CaTa2Zn9 [R-3m] was studied in ML-r²SCAN, where its reflectance at a wavelength of 633 nm equals 53 %.

SrNiZn [P3m1, trigonal] was studied in ML-r²SCAN, where its reflectance at a wavelength of 633 nm equals 55 %.

ordered Ca0.5Sr0.5Ga [P4/mmm, tetragonal] was studied in ML-r²SCAN, where its reflectance at a wavelength of 633 nm equals 65 %.

Within ML-r²SCAN, ZnLa2 [P-3m1] is found to have a reflectance at a wavelength of 633 nm of 66 %.